Predictions of a model fitted to DFT for materials that may not exist (not simulated directly)

We ran ML-r²SCAN+rVV10 on the interchange of one Sb atom and one Te atom in Al₃Sb₅Te₁₁Ti₂ [P4/nmm, #129] (charge: 0) and found that its energy cost of swapping two nearby atoms is 0.45 eV.

We ran ML-DFT-r2SCAN on Sb and Cu on each other's sites in Cu3SbSe4 [I-42m] (charge: 0) and found that its energy cost of swapping two nearby atoms is 1.54 eV.